Estimated by a model fitted to DFT

Within ML-estimated r2SCAN+rVV10, P6/mmm NdGa2(10-11) on Fd-3m C(110) (remark: this method failed a lab check: work of separation) is found to have a work of separation of 3.28 J/m².